Surrogate-model predictions

Fd-3m NdMg2(111) on Fm-3m Na2S(111)
functional: ML-predicted r2SCAN+rVV10
remark: this method failed a lab check: work of separation
work of separation: 0.56 J/m²

CoAl (110)–ZnF2 (110) interface
functional: ML-predicted r2SCAN+rVV10
remark: this method failed a lab check: a work of adhesion's change between two substrates
work of separation: 0.73 J/m²

cubic Pd13Te3 (111) grown on hexagonal Ti2AlC (0001)
functional: ML-predicted r2SCAN+rVV10
work of separation: 4.3 J/m²

C15 LuIr2 (110) grown on tetragonal TiGa3 (112)
functional: ML-predicted r2SCAN+rVV10
work of separation: 3.99 J/m²

cubic MgPd (100) grown on fcc Au (111)
functional: ML-predicted r2SCAN+rVV10
work of separation: 2.72 J/m²

monoclinic TaON (100) grown on tetragonal CaO2 (001)
functional: ML-predicted r2SCAN+rVV10
work of separation: 0.98 J/m²

hexagonal Hf (10-10) grown on tetragonal V5Si3 (101)
functional: ML-predicted r2SCAN+rVV10
work of separation: 4.51 J/m²

Fm-3m GdSb(100) on I4/mcm RbN3(112)
functional: ML-predicted r2SCAN+rVV10
remark: this method failed a lab check: work of separation
work of separation: 0.79 J/m²

rhombohedral CuAlO2 (01-12) grown on perovskite LaLuO3 (001)
functional: ML-predicted r2SCAN+rVV10
work of separation: 1.68 J/m²

orthorhombic YGe (010) grown on rhombohedral NaHF2 (01-12)
functional: ML-predicted r2SCAN+rVV10
remark: this method failed a lab check: work of separation
work of separation: 0.62 J/m²

rhombohedral LaCuO3 (11-20) grown on trigonal SrMg2N2 (0001)
functional: ML-predicted r2SCAN+rVV10
remark: this method failed a lab check: work of separation
work of separation: 1.83 J/m²

δ-NbN (100) grown on hexagonal NiSb (10-10)
functional: ML-predicted r2SCAN+rVV10
work of separation: 1.27 J/m²

cubic ScPdSb (110) grown on orthorhombic GeF2 (011)
functional: ML-predicted r2SCAN+rVV10
work of separation: 1.09 J/m²

orthorhombic Nb3B4 (101) grown on hexagonal NiAs (10-10)
functional: ML-predicted r2SCAN+rVV10
work of separation: 2.82 J/m²

Cmcm LaRh(010) on P-3m1 Sc2C(0001)
functional: ML-predicted r2SCAN+rVV10
work of separation: 1.96 J/m²

C15 ZrW2 (110) grown on cubic RbI (110)
functional: ML-predicted r2SCAN+rVV10
remark: this method failed a lab check: work of separation
work of separation: 0.74 J/m²

R-3 In6WO12(0001) on Fm-3m Li3Sb(111)
functional: ML-predicted r2SCAN+rVV10
work of separation: 1.14 J/m²

cubic Fe (110) grown on tetragonal ScVO4 (110)
functional: ML-predicted r2SCAN+rVV10
remark: this method failed a lab check: work of separation
work of separation: 1.78 J/m²

P-3m1 TiSe2(0001) on Fm-3m ThN(111)
functional: ML-predicted r2SCAN+rVV10
work of separation: 3.01 J/m²

Ag (111)–BeO (11−20) interface
functional: ML-predicted r2SCAN+rVV10
remark: this method failed a lab check: a work of adhesion's change between two substrates
work of separation: 0.51 J/m²

Cmcm ScSi(001) on P42/mnm GeO2(100)
functional: ML-predicted r2SCAN+rVV10
remark: this method failed a lab check: work of separation
work of separation: 1.9 J/m²

bcc Na (110) grown on monoclinic TaS3 (10-1)
functional: ML-predicted r2SCAN+rVV10
work of separation: 1.02 J/m²

Ta (110)–baddeleyite-type ZrO2 (111) interface
functional: ML-predicted r2SCAN+rVV10
remark: this method failed a lab check: a work of adhesion's change between two substrates
work of separation: 2.31 J/m²

CuPd (110)–LaAlO3 (10−10) interface
functional: ML-predicted r2SCAN+rVV10
remark: this method failed a lab check: a work of adhesion's change between two substrates
work of separation: 1.15 J/m²